Q: What does ML-r²SCAN+U give for rhombohedral GeMnW2O6 in R3?
A: The me* along c is 4.7 m_0.

Task: estimate the ML-r²SCAN+U result for CsKWF6 in P-31c.
Answer: me* along c 20.0 m_0

Task: estimate the ML-r²SCAN result for RbCuO2 in Cmcm.
Answer: me* along c 0.69 m_0

Task: estimate the ML-r²SCAN+rVV10 result for triclinic CaMo2O11Te2 in P-1.
Answer: me* along c 3.4 m_0

Q: What does ML-r²SCAN+rVV10 give for tetragonal Sr3Cs3Sb3S in P42/mcm?
A: The me* along c is 1.56 m_0.

Q: What does ML-r²SCAN+rVV10 give for orthorhombic HgTl2Br3Cl in Immm?
A: The me* along c is 0.86 m_0.

Task: estimate the ML-r²SCAN+U result for tetragonal VCrGaO6 in P42nm.
Answer: me* along c 4.5 m_0

Task: estimate the ML-r²SCAN+rVV10 result for orthorhombic Ca4SbNTe in Cmcm.
Answer: me* along c 0.39 m_0